Surrogate-model predictions

Formula; Space group; Case; Functional; Result
hafnia (HfO2); Pca21; vanadium in an interstitial position next to La on the Hf site; surrogate DFT-HSE06; binding energy of the complex (positive if bound) for La_{Hf} (q = -1) + vanadium_{i} (q = 0) -> (La_{Hf}-vanadium_{i}) (q = -1) 0.41 eV
4H-SiC; -; vacancy of C next to interstitial Mn; ML-predicted HSE06; binding energy of the complex formed via v_C(+1) + Mn_i(+1) → v_C–Mn_i(+2) 2.32 eV